# Values estimated by a neural network for materials that may not exist (not first-principles results)

At the ML-r²SCAN+rVV10 with HSE06 band edges level, the Ta2O5(100)/Ir(111) interface shows an n-SBH of 1.32 eV.
At the ML-r²SCAN+rVV10 level, the YSi(010)/Ga(010) interface (remark: this method failed a lab check) shows an ideal work of separation of 1.97 J/m2.
At the ML-r²SCAN+rVV10 with HSE06 band edges level, the SrTl(110)/MgO(100) interface (remark: this method failed a lab check) shows an n-SBH of 2.66 eV.
At the ML-r²SCAN+rVV10 with HSE06 band edges level, a SrS(100)/Pb2ZrTiO6(110) [perovskite (100)] stack shows an Ev(SrS) - Ev(Pb2ZrTiO6) of 0.78 eV.
According to ML-DFT (r2SCAN), Zn and Fe on each other's sites in MgZn16Fe7 (I4/mmm) (charge: 0) has a swap energy ΔE_swap for two nearby atoms of 0.04 eV.
According to ML-hybrid DFT (HSE06), the Sr5P3H (10-10) surface (P63/mcm) (from the bulk band edges) has a valence band maximum below the vacuum level of 4.16 eV.
According to ML-DFT (r2SCAN), the 3C-SiC(001)–Ti interface has a γ_int of 0.26 J/m2.
According to ML-DFT (r2SCAN), CaAgWReO8 (C2/c) has an average electron effective mass of 3.5 mₑ.
At the ML-r²SCAN+rVV10 with HSE06 band edges level, a CaMg2As2(0001)/Sr2TiO4(001) stack shows an Ev(CaMg2As2) - Ev(Sr2TiO4) of 3.04 eV.
According to ML-hybrid DFT (HSE06), SrCuSbTe3 (P21/m) has an estimated band gap of 1.11 eV.
According to ML-DFT (r2SCAN), Ti9V6Fe5As10 (P3m1) has an E_f of -0.72 eV per atom.
According to ML-DFT (r2SCAN), the (110) surface of Nb15In7Si2 (C2/c) has a surface energy γ of 1.82 J/m2.
At the ML-hybrid DFT (HSE06) level, melt-quenched amorphous As2Se3S5 (remark: a learned potential made the glass) shows an estimated Eg excluding tail states of 2.57 eV.
At the ML-r²SCAN+rVV10 with HSE06 band edges level, a FeSe2(101)/CuAlS2(110) stack shows an Ev(FeSe2) - Ev(CuAlS2) of 0.42 eV.
At the ML-r²SCAN with HSE06 band edges level, the GaN(000-1)–Ti3Au interface (remark: this method failed a lab check) shows an n-SBH of 0.64 eV.
At the ML-DFT (r2SCAN) level, Zr2NbAu (P4/mmm) shows an unscreened plasma frequency of 4.99 eV.